Surrogate-model predictions

With estimated r2SCAN+rVV10, we obtain for a film of Pd13Te3 (111) on TaN (10-10) (P-6m2) a work of separation of 1.76 J/m². Calculations on a film of LiF (100) on K2HgO2 (110) with estimated r2SCAN+rVV10 yield a work of separation of 0.31 J/m². With estimated r2SCAN+rVV10, we obtain for a film of hexagonal NbN (10-12) on InAs (110) (remark: this method failed a lab check: work of separation) a work of separation of 2.52 J/m². Calculations on a film of KErS2 (10-14) on RbLuS2 (10-14) with estimated r2SCAN+rVV10 yield a work of separation of 1.09 J/m². Calculations on a film of YCu5 (0001) on zinc-blende BN (111)A with estimated r2SCAN+rVV10 (remark: this method failed a lab check: work of separation) yield a work of separation of 2.76 J/m². Calculations on Fd-3m MgIn2S4(100) on Pnma Ba3GeO(010) with estimated r2SCAN+rVV10 yield a work of separation of 1.77 J/m². With estimated r2SCAN+rVV10, we obtain for a film of SrAg5 (0001) on SiO2 (101) (I-42d) (remark: this method failed a lab check: work of separation) a work of separation of 2.16 J/m². With estimated r2SCAN+rVV10, we obtain for a film of Ta2Ni (101) on CuPN2 (110) (remark: this method failed a lab check: work of separation) a work of separation of 4.47 J/m². Calculations on a film of FePt (001) on NiGe (101) with estimated r2SCAN+rVV10 yield a work of separation of 3.97 J/m². Calculations on a film of YAg (110) on ZrW2 (110) with estimated r2SCAN+rVV10 yield a work of separation of 3.19 J/m². With estimated r2SCAN+rVV10, we obtain for a film of NiGe (101) on TiRe (110) a work of separation of 4.29 J/m². Calculations on Fddd TiSi2(010) on P212121 BaGeO3(001) with estimated r2SCAN+rVV10 (remark: this method failed a lab check: work of separation) yield a work of separation of 0.93 J/m².